ML estimates for known or invented materials (not calculations)

hexagonal Cr3AgSiS7 [#173], at 300 kelvin by ML-r²SCAN → tunnelling percent of conductivity 6.5
triclinic Ba2Ca3CdSn6O18 [#1] by ML-r²SCAN → cohesive energy 5.02 eV/atom